tetragonal Ga₉KCs₂ (No. 119) | ML-r2SCAN, quasi-harmonic to first order | average linear CTE at 300 K (r2SCAN): 18.8 ×10⁻⁶ K⁻¹
rhombohedral UHSeI (No. 160) | ML-r2SCAN+rVV10 | ΔH_f: -1.08 eV atom⁻¹
lanthanum(0001) [P6₃/mmc]/boron subphosphide (0001) [R3̄m] contact | ML-r2SCAN+rVV10 with HSE06 band edges (remark: this method failed a lab check) | n-SBH: 0.99 eV
Al0.25Ga0.75As/Al0.5Ga0.5As on GaP(110) | ML-HSE06 with spin–orbit coupling (remark: this method failed a lab check) | conduction band lineup (Al₀.₅Ga₀.₅As measured from Al₀.₂₅Ga₀.₇₅As): -0.14 eV
a-Si₀.₇₆Mg₀.₂₄OxNy (N/(N+O) = 0.35) | ML-r2SCAN (remark: a learned potential made the glass) | energy of formation: -2.19 eV atom⁻¹
a-S₆₉Mg₂₅As₆ | ML-r2SCAN with HSE06's shift (remark: a learned potential made the glass; this method failed a lab check) | estimated optical band gap (Tauc): 2.66 eV
thulium oxysulfide (0001) [P3̄m1] with a Ca₄P₂O(001) [I4/mmm] overlayer, coincidence cell 2 | ML-r2SCAN+rVV10 with HSE06 band edges (remark: 4f levels left out) | valence band lineup (Ca₄P₂O measured from Tm₂O₂S): 1.92 eV
monoclinic Fe₆In₄GeSb (No. 12) | ML-r2SCAN | ΔH_f: 0.08 eV atom⁻¹